Compound, Symmetry, Case, Method, Remark, Result
LaMg6In2(3 1 1) slab, P4/mmm, -, ML-RPBE, -, S adsorption energy (RPBE) -2.2 eV
SrZrScN3(0 0 1) slab, P2, -, ML-GGA-PBEsol, -, surface formation energy 1.1 J/m2
CaY2S4, Cmcm, vanadium replacing yttrium, ML-HSE, further charges may be stable, (-1/0) defect level above the top of the valence band 1.5 eV
CsRb3Zn2Ge2, Pm, -, ML-r²SCAN, -, electron effective mass m* 0.7 m_0
Pbam Ti9Se2(010) on a Pnma CaZrO3(010) substrate, -, -, ML-r2SCAN+rVV10, this method failed a lab check, work of separation 1.8 J/m2
ZnLu(HSO4)(SO4)·2H2O(0 0 1) slab, P21, -, ML-r2SCAN+rVV10, -, ionisation energy 7.6 eV
amorphous Si56Al31Zn13 oxide, -, -, ML-r2SCAN+rVV10, a learned potential made the glass, elastic modulus (E) 80 GPa
BaSc4Sn4As4Se6, Cmcm, -, ML-r²SCAN, -, formation energy per atom -1.2 eV atom⁻¹
AuMo/a-HfO2 stack, -, -, ML-r²SCAN, a learned potential made the glass; this method failed a lab check, WF_eff 4.3 eV
Ta6V9Si5N10(0 1 1) slab, Cmcm, -, ML-r²SCAN, -, surface formation energy 2.2 J/m2
C6H6N4O8(1 1 0) slab, P-1, from the bulk band edges, ML-r2SCAN+rVV10, -, ionisation energy 7.1 eV
MnAlRu2, Amm2, -, ML-r²SCAN, -, plasma energy ħω_p 2.9 eV